Surrogate-model predictions

4H-SiC, Ti substituting for C in the first coordination shell of one La atom in place of a host Si atom
functional: ML-HSE06
binding energy for all-neutral constituents: 1.33 eV

α-quartz SiO2 in P3221, first-neighbour pair formed by Br substituting for O and Zr substituting for Si
functional: estimated HSE06
binding energy of the pair in charge state +1: 0.63 eV

BAs, Zr on B moving with a neighbouring V_B in charge state -2, zinc-blende
functional: surrogate HSE06
long-range migration barrier: 3.93 eV

YOF, interstitially diffusing Sn in charge state 0, rhombohedral
functional: ML-estimated HSE06
migration barrier: 1.61 eV

zinc-blende InP, I on interstitial sites with charge -1
functional: ML-r2SCAN
rate-limiting migration barrier: 0.91 eV

Si in Fd-3m, Ag on the Si site paired with a Si vacancy carrying total charge -2, diamond-cubic
functional: ML-estimated r2SCAN
migration barrier: 1.56 eV

bulk hexagonal BN, Na replacing a B atom next to a Ni atom at an interstitial site
functional: estimated HSE06
remark: shallow levels aren't counted
0/-1 charge-state transition energy above the VBM: 2.65 eV

wurtzite GaN in P63mc, 1NN complex of interstitial Cr with a single Ca atom replacing Ga
functional: ML-estimated HSE06
energy gain upon Ca_Ga(-1) + Cr_i(+2) → Ca_Ga–Cr_i(+1): 1.5 eV

zircon, ZrSiO4, Nb_Zr substitution next to a Co atom at an interstitial site
functional: ML-estimated HSE06
remark: shallow levels aren't counted
transition level for 0/-1 relative to the VBM: 5.68 eV

wurtzite AlN, Be in place of one Al atom next to a La atom occupying an Al site
functional: surrogate HSE06
charge-conserving binding energy for Be_Al(0) + La_Al(+2) → Be_Al–La_Al(+2): 0.9 eV

germanium, Te on the Ge site paired with a Li atom at an interstitial site
functional: ML-estimated HSE06
defect-pair binding energy for Te_Ge(+2) + Li_i(+1) + 2 e⁻ → Te_Ge–Li_i(+1): 0.06 eV

cubic Y2O3 in Ia-3, Sr at an Y site beside Ge on the Y site
functional: estimated HSE06
binding energy (positive if they attract) (Ge_Y(+1) + Sr_Y(-1) → Ge_Y–Sr_Y(0)): 0.53 eV

ferroelectric orthorhombic HfO2, substitutional La on the Hf site and the Te_O substitutional defect on neighbouring sites
functional: surrogate HSE06
neutral binding energy: 1.69 eV

zinc-blende ZnS in F-43m, F on S's site next to Ta on Zn's site
functional: ML-predicted HSE06
binding energy of the neutral pair: 1.56 eV

rock-salt MgO, Ge on Mg's site next to Sn on Mg's site
functional: ML-estimated HSE06
remark: shallow levels aren't counted
0/-2 level, VBM-referenced: 5.93 eV

SiGe, ordered as zinc blende (the real alloy is random), nearest-neighbour configuration of Sn substituting for Ge and a vacant Si site
functional: ML-HSE06
remark: shallow levels aren't counted
energy of the 0/-1 transition above the valence band top: 0.44 eV

zinc-blende cadmium(II) telluride, interstitial vanadium diffusion, q = +2
functional: ML-estimated r²SCAN
migration barrier: 1.03 eV

alpha-Al2O3 in R-3c, complex of a Ge_Al substitution and a N atom at an interstitial site
functional: surrogate HSE06
neutral-state association energy: 3.11 eV

ZB GaAs, nearest-neighbor pair of a Cl_i interstitial and a Ga vacancy
functional: ML-predicted HSE06
equilibrium binding energy at mid-gap: 2.06 eV

tungstenite (WS2) in P63/mmc, substitutional W on the S site immediately neighbouring the Ti_W substitutional defect
functional: surrogate HSE06
binding energy associated with Ti_W(0) + W_S(0) → Ti_W–W_S(0): 0.35 eV

cubic diamond (C), Mg on C's site next to interstitial K
functional: estimated HSE06
fixed-charge binding energy for Mg_C(-2) + K_i(+1) → Mg_C–K_i(-1): 3.24 eV

La2O3 in P-3m1, interstitial Re carrying total charge +1, hexagonal
functional: surrogate r2SCAN
activation energy for migration: 1.7 eV

rhombohedral LiTaO3, H(i) [-1]
functional: ML-predicted r2SCAN
diffusion barrier: 0.72 eV

bulk 2H-MoS2, nearest-neighbour configuration of Ti occupying one Mo site and a single Sc atom replacing Mo
functional: ML-predicted HSE06
binding energy for E_F pinned at the conduction band's bottom: -1.46 eV